Machine-learning estimates for real and hypothetical materials

formula & symmetry & system & functional & remark & result \\
\hline
monolayer arsenene on Re(10-10) & - & - & ML-r²SCAN+rVV10 with HSE06 band edges & this method failed a lab check & Φ_Bn 1.01 eV \\
SiSbSe glass (atomic ratio Si:Sb:Se = 11:8:81) & - & - & ML-r²SCAN+rVV10 & a learned potential made the glass & Young's modulus E 13.0 GPa \\
Ca8La7Mn8MoSe32 & C2/m & - & ML-HSEsol & - & estimated bandgap 0.46 eV \\
PrCoSn2 & P21/m & - & ML-DFT-r2SCAN & - & Drude plasma frequency 2.30 eV \\
K2PbO3 (potassium metaplumbate) & P63/mcm & - & ML-DFT-r2SCAN & - & ε_∞ 3.94 \\
Cs2In3Te3AuS3 & P212121 & - & ML-DFT-HSE06 & - & estimated bandgap 2.22 eV \\
Y2SnS5 & Pbam & H in an interstitial position, growth conditions giving the lowest defect formation energy & ML-r²SCAN with HSE06 band edges & further charges may be stable & formation energy (E_F = E_g/2) 0.58 eV \\
film of a-Si0.6Ga0.4O1.1N0.47 on GaAs & - & - & ML-r²SCAN with hybrid band edges & a learned potential made the glass; this method failed a lab check & electron barrier height 1.75 eV \\
Sr4Zr2Ga8PPt5 & I4/mcm & - & ML-r²SCAN, quasi-harmonic to first order & - & α_V/3 at 300 K (r2SCAN) 13.0 ppm/°C \\
Sc2PtNiGa4(0 1 0) surface & Amm2 & - & ML-DFT-r2SCAN & - & work function φ 4.15 eV \\
KNbO3/SrZr0.25Ge0.75O3 heterostructure, strained to CaZr0.75Ti0.25O3 (001) & - & - & an ML model of a dielectric-dependent hybrid + spin-orbit coupling & this method failed a lab check & valence band lineup (KNbO3 measured from SrZr0.25Ge0.75O3) 0.05 eV \\
film of a-LaNbO4 on 4H-SiC & - & - & ML-r²SCAN with hybrid band edges & a learned potential made the glass; this method failed a lab check & electron barrier height -0.06 eV \\
Mg2GeS4 & Cmm2 & - & ML-r²SCAN+rVV10 & - & G 25.8 GPa \\
Mg3In2P4 & Pnnm & - & ML-DFT-r2SCAN & without LO-TO splitting & highest Γ-point phonon frequency 366 cm-1 \\
La3In2Al & P4/mmm & - & ML-DFT-r2SCAN & - & bulk elastic modulus 50.9 GPa \\
Ag3NbSe2S2 & Cmm2 & Se-site vacancy & ML-DD-RSH-CAM & further charges may be stable & (+1/0) donor level above the valence band 0.48 eV \\